Bear in mind that Ti4SnGeC2 has an ML-estimated Poisson coefficient of 0.21.